Estimates, from a fitted model

Columns: ML-estimated Debye temperature [kelvins]; ML-estimated highest zone-centre phonon frequency [wavenumbers]
CaMg(GeO₃)₂ (space group C2/c, #15) | 510 888
Mo₀.₇₃Re₀.₂₇ | 410 256
Y3Os8Si6 | 340 439
Zn₂.₆₆Rh₅P₀.₁Si₁.₉ | 390 378
BaCo₄Sb₁₀Si₂ | 300 349
Ba2Pt3As | 180 206
Ca₅Al₂Ru₃ | 270 342
FeRh2Te2 | 230 261
Sr8Ga10.9Si35.1 | 390 423
MnPt₀.₉₆Pd₀.₀₄Si | 310 386
Te0.06P1.02Pt2.92S1.94 | 190 577
Ni0.44Co0.56S2 | 440 451
BaAl₂NiO₅ | 440 928
AuGe₂ | 240 217
Nb₄GePt₄ (space group Pbam, #55) | 280 272
V₂SiC | 670 686
LiMnAl | 430 400
Mo₀.₉₇Zr₀.₀₃B₂ | 770 877
BaVFeAs₂ (space group I4/mmm, #139) | 270 293
SrNi₅Sb₃ (space group Cmcm, #63) | 290 258
SiHf3C2 | 460 647
Re₃Ge₆.₆₆Ga₀.₃₄ | 430 287
Cu₂SZr₄ | 280 347
SiPPd | 400 497
SbSe₂ | 170 254
Re₇W₃ | 360 197
ErMn₂AgTe₂Se₂ | 170 209
BAgS₂ | 280 716
NaNi₃As₄O₁₂ | 450 902
Ni₂As (space group P4/nmm, #129) | 300 283
TiPt₂Al | 240 288
SrCu | 170 170